Estimated by a model fitted to DFT

| Formula | Method | Remark | Result |
|---|---|---|---|
| cubic GeTe(100) covered by hexagonal NdGa2(0001) | surrogate r²SCAN+rVV10 | this method failed a lab check: work of separation | interface separation energy 1.9 J m⁻² |
| P63/mmc CuS(0001) on P-3m1 Ag2BaS2(0001) | surrogate r²SCAN+rVV10 | this method failed a lab check: work of separation | interface separation energy 0.86 J m⁻² |
| cubic InP(111)A covered by rhombohedral Ca2PI(0001) | surrogate r²SCAN+rVV10 | - | interface separation energy 0.53 J m⁻² |
| trigonal CaCd2Sb2(01-11) covered by tetragonal SnO2(101) | surrogate r²SCAN+rVV10 | - | interface separation energy 1.27 J m⁻² |
| hexagonal Co(0001) covered by body-centered cubic Ta(111) | surrogate r²SCAN+rVV10 | - | interface separation energy 4.22 J m⁻² |
| Pnnm NiSb2(010) on Fm-3m LiH(100) | surrogate r²SCAN+rVV10 | this method failed a lab check: work of separation | interface separation energy 0.39 J m⁻² |
| Fm-3m Ir(110) on R-3m LiRhO2(10-14) | surrogate r²SCAN+rVV10 | this method failed a lab check: work of separation | interface separation energy 2.72 J m⁻² |
| P-3m1 Pr2O2S(0001) on F-43m ZnSe(111)B | surrogate r²SCAN+rVV10 | - | interface separation energy 0.9 J m⁻² |
| monoclinic TaTe2(20-1) covered by oP10-CrB4(001) | surrogate r²SCAN+rVV10 | - | interface separation energy 0.99 J m⁻² |
| RuAl(110) on Si-ended La2SiO5(010) (X1 oxyorthosilicate structure) | surrogate r²SCAN+rVV10 | this method failed a lab check: a work of adhesion's change between two substrates | work of interfacial separation per unit area 1.04 J m⁻² |
| Pnma NiSi(001) on F-43m CdSe(110) | surrogate r²SCAN+rVV10 | this method failed a lab check: work of separation | interface separation energy 1.01 J m⁻² |
| hexagonal Zr(10-10) covered by hexagonal Pt2Ge(10-11) | surrogate r²SCAN+rVV10 | - | interface separation energy 4.67 J m⁻² |
| Fm-3m ScS(100) on Pm-3m HfRu(110) | surrogate r²SCAN+rVV10 | - | interface separation energy 1.96 J m⁻² |
| ε-Ni3N(0001) covered by CuAu-I-type MnPt(001) | surrogate r²SCAN+rVV10 | - | interface separation energy 4.31 J m⁻² |
| HfO2(010) [Pbca] covered by cubic CaSe(100) | surrogate r²SCAN+rVV10 | - | interface separation energy 0.77 J m⁻² |
| cubic BaF2(110) covered by cubic RbBr(110) | surrogate r²SCAN+rVV10 | - | interface separation energy 0.31 J m⁻² |
| orthorhombic In4Se3(100) covered by rhombohedral NaErS2(10-14) | surrogate r²SCAN+rVV10 | - | interface separation energy 0.83 J m⁻² |
| R-3m HgIn(10-14) on P21212 Pd7Se4(110) | surrogate r²SCAN+rVV10 | - | interface separation energy 2.12 J m⁻² |
| cubic YZn(100) covered by L12 VRh3(100) | surrogate r²SCAN+rVV10 | - | interface separation energy 4.04 J m⁻² |
| P6/mmm ZrB2(10-11) on P63/mmc Er(10-10) | surrogate r²SCAN+rVV10 | - | interface separation energy 3.13 J m⁻² |
| Pm-3m CuAu3(110) on R-3m Ba3V2O8(01-12) | surrogate r²SCAN+rVV10 | this method failed a lab check: work of separation | interface separation energy 0.95 J m⁻² |
| InSe(0001) [P63/mmc] covered by fcc Cu(100) | surrogate r²SCAN+rVV10 | this method failed a lab check: work of separation | interface separation energy 0.77 J m⁻² |
| orthorhombic AuSn4(001) covered by body-centered cubic Ta(110) | surrogate r²SCAN+rVV10 | - | interface separation energy 2.94 J m⁻² |
| B1 MgO(100) covered by hexagonal TiB2(0001) | surrogate r²SCAN+rVV10 | this method failed a lab check: work of separation | interface separation energy 1.07 J m⁻² |